compound  symmetry  system  functional  E_vac − EF [eV]
Bi2Tl  #164  (0001) surface plane  ML-r2SCAN+rVV10  3.86
Ni3P2  #12  (001) surface plane  ML-r2SCAN  5.03
FeMn2O4  Fd-3m  (111) surface  ML-r2SCAN  3.46
SnAl2Ru3  #65  (100) surface plane  ML-r2SCAN  4.66
PdPt2Ge  #12  (100) surface plane  ML-r2SCAN  4.95
SnTi8O  #20  (011) surface plane  ML-r2SCAN  3.79
NbHf4N2  #63  (110) surface plane  ML-r2SCAN  3.50
Au5As  #12  (110) surface plane  ML-r2SCAN  4.96
ScY2Ge3  #62  (101) surface plane  ML-r2SCAN  3.25
Sn2Pd  #225  (210) surface plane  ML-r2SCAN  4.40
Al2Y2Na  #127  (201) surface plane  ML-r2SCAN  3.35
RuGa7Mg4O8  #58  (110) surface plane  ML-r2SCAN+rVV10  3.76
Ti2OsRh  Fm-3m  (211) surface  ML-r2SCAN+rVV10  4.01
Pd2Fe21Zn3Ca3  #186  (10-10) surface plane  ML-r2SCAN  3.58
NbC  #225  (331) surface plane  ML-r2SCAN+rVV10  3.58
In2Hg2I  #166  (01-18) surface plane  ML-r2SCAN+rVV10  4.10
Hf8ScTiN10  R3m  (11-20) surface  ML-r2SCAN  2.88
Pt2SrP2  #139  (101) surface plane  ML-r2SCAN  4.17
ZnRh  #123  (110) surface plane  ML-r2SCAN  4.74
Yb2S3  #62  (210) surface plane  ML-PBEsol  5.45
Ga2Pd2Pr  #129  (102) surface plane  ML-r2SCAN  3.86
Zr6PdLa  #123  (001) surface plane  ML-r2SCAN  2.75
YNi5  P6/mmm  (21-31) surface  ML-r2SCAN  4.09
RhFe3  #187  (10-11) surface plane  ML-r2SCAN  4.19